At the ML-r²SCAN+rVV10 level, amorphous 64.9TiO2·30.4Ta2O5·4.7Al2O3 (remark: a learned potential made the glass) shows a modulus of elasticity of 103 GPa.
At the ML-r²SCAN+rVV10 level, amorphous 69HfO2·14.3Al2O3·11.9MgO·4.8Sc2O3 (remark: a learned potential made the glass) shows a modulus of elasticity of 149 GPa.
According to ML-DFT (r2SCAN), Mg66B34 glass (remark: a learned potential made the glass; the modulus is about 15% above a fully relaxed glass's) has a modulus of elasticity of 56 GPa.
At the ML-DFT (r2SCAN) level, Ni49Hf20P31 glass (remark: a learned potential made the glass; the modulus is about 15% above a fully relaxed glass's) shows a modulus of elasticity of 143 GPa.
According to ML-r²SCAN+rVV10, amorphous As27Se52S21 (remark: a learned potential made the glass) has a modulus of elasticity of 13.1 GPa.
According to ML-r²SCAN+rVV10, amorphous 43.2La2O3·28.8HfO2·19.7SiO2·8.3Bi2O3 (remark: a learned potential made the glass) has a modulus of elasticity of 82 GPa.
At the ML-r²SCAN+rVV10 level, amorphous Sr70N30 (1.759 g/cm3) (remark: a learned potential made the glass) shows a modulus of elasticity of 24.8 GPa.
At the ML-r²SCAN+rVV10 level, amorphous 66.7HfO2·18.7Al2O3·8.7La2O3·6Nb2O5 (remark: a learned potential made the glass) shows a modulus of elasticity of 130 GPa.
According to ML-r²SCAN+rVV10, amorphous Ta44W34Zr22 oxynitride with 48% N (remark: a learned potential made the glass) has a modulus of elasticity of 128 GPa.
At the ML-DFT (r2SCAN) level, amorphous Ni72Al5N23 (remark: a learned potential made the glass; the modulus is about 15% above a fully relaxed glass's) shows a modulus of elasticity of 123 GPa.
At the ML-r²SCAN+rVV10 level, amorphous Zn65P26In9 oxide (remark: a learned potential made the glass) shows a modulus of elasticity of 79 GPa.
At the ML-r²SCAN+rVV10 level, amorphous In17Ge24Te42Se17 (remark: a learned potential made the glass) shows a modulus of elasticity of 26.3 GPa.
According to ML-r²SCAN+rVV10, amorphous Ge16Si26As5Te53 (remark: a learned potential made the glass) has a modulus of elasticity of 23.2 GPa.
According to ML-r²SCAN+rVV10, amorphous Sb3Se97 (remark: a learned potential made the glass) has a modulus of elasticity of 11.8 GPa.
According to ML-r²SCAN+rVV10, amorphous Ti8B66C26 (3.109 g/cm3) (remark: a learned potential made the glass) has a modulus of elasticity of 551 GPa.
At the ML-r²SCAN+rVV10 level, amorphous Si71B16Sr13 oxynitride with 47% N (remark: a learned potential made the glass) shows a modulus of elasticity of 109 GPa.
According to ML-r²SCAN+rVV10, amorphous Si24C36H40 (2.333 g/cm3) (remark: a learned potential made the glass) has a modulus of elasticity of 175 GPa.
According to ML-r²SCAN+rVV10, amorphous 65.8WO3·15.2Ga2O3·11.4In2O3·7.6SnO2 (remark: a learned potential made the glass) has a modulus of elasticity of 50.7 GPa.
According to ML-r²SCAN+rVV10, amorphous Mg0.56Sr0.44O0.449N0.367 (remark: a learned potential made the glass) has a modulus of elasticity of 69 GPa.
According to ML-DFT (r2SCAN), Co81Nb10Si9 glass (remark: a learned potential made the glass; the modulus is about 15% above a fully relaxed glass's) has a modulus of elasticity of 164 GPa.
According to ML-r²SCAN+rVV10, amorphous Ga13Ta9Si12Se66 (remark: a learned potential made the glass) has a modulus of elasticity of 22.6 GPa.
According to ML-DFT (r2SCAN), Ni74W18Zr8 glass (remark: a learned potential made the glass; the modulus is about 15% above a fully relaxed glass's) has a modulus of elasticity of 144 GPa.
According to ML-r²SCAN+rVV10, amorphous Co14Si69N5H12 (2.152 g/cm3) (remark: a learned potential made the glass) has a modulus of elasticity of 106 GPa.
At the ML-r²SCAN+rVV10 level, amorphous 92.3Ta2O5·7.7GeO2 (remark: a learned potential made the glass) shows a modulus of elasticity of 92 GPa.